At the ML-r2SCAN meta-GGA level, Pt6Mn7 (C2/m, No. 12) shows a lowest plasma frequency of 2.20 eV.